{"formula": "HfW2O8", "sg": "P213", "case": "Cl on O's site", "xc": "ML-r²SCAN with HSE06 band edges", "remark": "further charges may be stable", "transition level above valence band (+1/0) [eV]": 3.85}
{"formula": "orthorhombic Ge1 Mg1 Sr1", "sg": "Pnma, orthorhombic", "case": "Mg self-interstitial, under the most favorable growth conditions for the defect", "xc": "ML-r²SCAN with HSE06 band edges", "remark": "further charges may be stable", "formation energy with Fermi level in mid gap [eV]": 2.67}